Machine-learning estimates, not calculations

β-Si3N4, one Be atom in an interstitial position and an interstitial K atom on neighbouring sites by ML-predicted HSE06 -> binding energy (positive if they attract) (Be_i(+2) + K_i(+1) → Be_i–K_i(+3)) -0.96 eV
α-Al2O3, N_i interstitial next to interstitial Na by surrogate HSE06 -> binding energy in the neutral charge state 5.27 eV
baddeleyite-type HfO2, interstitial K with the F interstitial as its nearest neighbour by ML-HSE06 (remark: shallow levels aren't counted) -> transition level below conduction band (+1/0) 4.66 eV
4H-SiC, Sc on Si's site next to interstitial O by ML-estimated HSE06 -> energy lowering upon pairing, Sc_Si(-1) + O_i(-2) → Sc_Si–O_i(-3) -0.15 eV
c-Si, arsenic on the silicon site paired with an extra, interstitial iron atom by ML-estimated HSE06 -> binding energy when E_F lies at the valence band's top -0.45 eV
wurtzite GaN, Pd_int^+3 by surrogate r2SCAN -> energy barrier for diffusion (excluding formation) 1.24 eV
AlN, Si interstitial with charge +2, wurtzite by estimated r2SCAN -> migration barrier 1.34 eV
α-quartz SiO2 (P3221), nearest-neighbour pair of one Be atom in place of a host Si atom and interstitial H by ML-estimated HSE06 -> association energy for Be_Si(0) + H_i(+1) → Be_Si–H_i(+1) 1.31 eV
ZrO2, Zn in interstitial configuration, q = 0, monoclinic by surrogate r2SCAN -> energy barrier for diffusion (excluding formation) 2.2 eV